compound; space group; case; method; remark; result
HgSiSe₃; Pnma, no. 62; (010) slab; ML-r2SCAN; -; surface energy 0.13 J/m²
Cr; Fm-3m; dilute Sb solute; ML-r2SCAN; -; heat of solution from its element 1.05 eV
ordered Sr₀.₅Ca₀.₅Al₀.₅In₃Ga₀.₅; R3, no. 146; (32̄1̄2) slab; an ML model of the study of adsorption in HSE06 (starting from r²SCAN's structures); -; adsorption energy of S by HSE06 -1.52 eV
In5Bi2Te3Se4; Cmcm; -; ML-r2SCAN; -; plasma frequency 2.52 eV
PbZr0.5Ti0.5O3/BaHf0.25Ti0.75O3 on KTaO3(001); -; -; an ML model of a dielectric-dependent hybrid + spin-orbit coupling; this method failed a lab check; hole barrier from the first layer into the second 0.99 eV
Na₃CaF₅; I4/mcm, no. 140; -; ML-r2SCAN; -; electronic permittivity 1.96
Zr–Ti–B amorphous alloy (74 at.% Zr, 9 at.% Ti and 17 at.% B); -; -; ML-r2SCAN; a learned potential made the glass; formation energy -0.05 eV/atom
Cd₂BeTe₃; Pna2₁, no. 33; at 300 kelvin; ML-r2SCAN; -; isotopically pure lattice thermal conductivity 4.1 W/(m K)
Ba₃CdCo₂O₆; C2, no. 5; (001) slab, from the bulk band edges; ML-r²SCAN+U; -; ionization potential 3.51 eV
interface of Sr₀.₅Ca₀.₅SnO₃ with KTa₀.₅Sb₀.₅O₃ grown on LSAT(001); -; -; an ML model of a dielectric-dependent hybrid + spin-orbit coupling; this method failed a lab check; hole barrier from the first layer into the second 0.06 eV
Ni₃Ge contact to ZnO(101̄0); -; -; ML-r2SCAN; -; interface energy 1.54 J/m²
Ca2PbS3; Cmcm; -; ML-r²SCAN+rVV10; -; bulk modulus 56 GPa
TcCoSn₂; Cmcm, no. 63; -; ML-r2SCAN; -; predicted band gap 0.00 eV
a-Si-Ti-O-N (cation ratio Si:Ti = 60:40, N/(N+O) = 0.23); -; -; ML-HSE06; a learned potential made the glass; predicted gap with tail states 3.13 eV
interface of MgS with InGaAs (In content 12.5%) grown on GaAs(001); -; -; ML-HSE06 + spin-orbit coupling; this method failed a lab check; hole barrier from the first layer into the second -2.43 eV
Zr₂₃S₃₂; P1, no. 1; (012̄) slab; ML-r²SCAN+D4; -; surface energy 0.77 J/m²